Task: estimate the ML-r2SCAN meta-GGA result for Ba₄Mn₄Al₆Ni₂Au (space group P4mm).
Answer: atomisation energy per atom 3.55 eV per atom

Q: What does ML-r2SCAN meta-GGA give for BaCuFeGa2 (space group I-4m2)?
A: The largest principal value of ωp is 2.26 eV.

Q: What does ML-HSE06 hybrid DFT give for a missing Sn atom (v_Sn) in Ag₂CdSnSe₂S₂ (space group C2) (remark: further charges may be stable)?
A: The donor ionization energy (+1/0) is 0.30 eV.

Task: estimate the ML-r2SCAN meta-GGA result for ZnNiNb₂(BO₃)₄ (space group P1̄).
Answer: atomisation energy per atom 6.29 eV per atom

Task: estimate the ML-r2SCAN meta-GGA result for ScV₅Fe₄W (space group C2/m).
Answer: optical reflectivity R at 450 nm 55.2 %

Task: estimate the ML-r2SCAN meta-GGA result for SnCl₄ (space group I4₁/amd).
Answer: C12 5 GPa

Q: What does ML-r2SCAN shifted to the HSE06 gap give for Na₃(H₂SeO₄)(HSeO₄)₃ (space group P1)?
A: The predicted excess of the optical onset over the energy gap is 0.500 eV.

Q: What does ML-r2SCAN meta-GGA give for BaRhIn₅ (space group P4/mmm)?
A: The imaginary part of the dielectric constant due to interband transitions at 1 eV is 42.4.

Task: estimate the ML-r2SCAN meta-GGA result for Mg₄IrNi₃ (space group P4/mmm).
Answer: DOS(EF) 0.310 per eV per atom

Task: estimate the ML-r2SCAN meta-GGA result for UW₇Sb₁₆O₄₈ (space group P1).
Answer: TD 311 K

Q: What does ML-r2SCAN meta-GGA give for Ag₄RhF₇ (space group C2/m)?
A: The integrated intensity of the strongest infrared absorption band is 509 km/mol.

Task: estimate the ML-r2SCAN with HSE06 band edges result for a Sr dopant on an Ag site (Sr_Ag) in AgNiSbS₃ (space group P2₁2₁2₁) (in the growth that favours it most) (remark: further charges may be stable).
Answer: formation energy E_f of the defect with charge 0 for a Fermi level at the top of the valence band 1.95 eV

Task: estimate the ML-r2SCAN+rVV10 and r2SCAN result for MgHg3S4 (space group I-42m).
Answer: C12 56 GPa

Task: estimate the ML-r2SCAN meta-GGA result for BaAuP (space group P6̄m2).
Answer: imaginary part of the dielectric constant due to interband transitions at 0.75 eV 4.28

Task: estimate the ML-r2SCAN meta-GGA result for Pt₃Cu₃Au₂ (space group Pmmm).
Answer: atomisation energy per atom 4.52 eV per atom

Task: estimate the ML-r2SCAN+U result for ZnMnCo₄O₈ (space group F4̄3m).
Answer: spacing of the two lowest conduction bands in the spin channel of the CBM 0.04 eV